Estimates for ideal, clean interfaces

According to ML-estimated r2SCAN+rVV10, a LuIr2(111)/NaRhO2(0001) junction (remark: this method failed a lab check: work of separation) has an interface separation energy of 1.28 J/m^2. At the ML-estimated r2SCAN+rVV10 level, TiN(001) on ZnTiO3(0001) (ilmenite structure) (remark: this method failed a lab check: a work of adhesion's change between two substrates) shows a work of interfacial separation per unit area of 1.01 J/m^2. At the ML-estimated r2SCAN+rVV10 level, a LaS(100)/Ni3S2(10-11) junction shows an interface separation energy of 2.07 J/m^2. According to ML-estimated r2SCAN+rVV10, a SnO2(101)/LuPO4(110) junction has an interface separation energy of 1.15 J/m^2. At the ML-estimated r2SCAN+rVV10 level, a Cu2CdGeTe4(110)/CuAlS2(101) junction shows an interface separation energy of 0.63 J/m^2. At the ML-estimated r2SCAN+rVV10 level, the Al(001)–orthorhombic perovskite-structured CaZrO3(001) interface (remark: this method failed a lab check: a work of adhesion's change between two substrates) shows a work of interfacial separation per unit area of 1.37 J/m^2. According to ML-estimated r2SCAN+rVV10, the Sb(0001)–CrB-structured TaB(101) interface (remark: this method has passed no lab check, and failed one on pairs that react) has a work of interfacial separation per unit area of 1.55 J/m^2. According to ML-estimated r2SCAN+rVV10, Pm-3m CsPbF3(110) on Cmc21 Sr2Nb2O7(010) has an interface separation energy of 0.59 J/m^2. According to ML-estimated r2SCAN+rVV10, Pm-3m FeRh(110) on P63/mmc Nb2GaC(0001) has an interface separation energy of 4.69 J/m^2. According to ML-estimated r2SCAN+rVV10, Pm-3m NbIr3(111) on Im-3m Fe(110) has an interface separation energy of 5.29 J/m^2. At the ML-estimated r2SCAN+rVV10 level, a ZrC(100)/ScGe(010) junction shows an interface separation energy of 1.84 J/m^2. According to ML-estimated r2SCAN+rVV10, a LuRh2(110)/V8N(100) junction has an interface separation energy of 5.21 J/m^2.